Estimates, from a fitted model

ML-estimated mean atomic volume [Å³]:
C4Cl6O4RuSi2, 22.7
Hg9Sc4Se15, 26.1
Ag2ClEu5H4OS, 18.75
Gd2O7SiZn2, 12.34
Al2Ir2Lu, 17.32
BaLu2O4, 15.05
CaCu2DyO5, 11.74
Mo2O7Ta2, 11.56
BaBe12, 11.16
Na3O6Sr2Ta, 13.90
H12OSb11 (P-1, triclinic), 19.22
BrCuH4O4Tb, 11.40
Mn3As2H24S8O12, 11.69
TiP2O6F1.9Cl0.1, 13.31
KPt4O8, 13.59
Ba3Fe2LiNbO9, 13.36
Pb0.97Ba0.03S, 26.4
BaGaAg (P213), 28.5
Bi2PdSm, 25.1
NdEr3S6, 22.7
Al12Gd5In5Rh4Si6, 19.01
MoAs2CoO8, 13.08
AlAsHLiO5 (P-1, triclinic), 9.51
BaC2Na2O6, 13.11
La2Rb, 51.0
As2CsGdH2O8, 14.96
CRh3, 11.96
C3Ho4O9, 12.62
AsHK2O4, 15.21
As2BH3NaO10V, 10.60
CsCu3N2ClO9, 14.44
Cu10Sn2.6Ge0.4, 13.79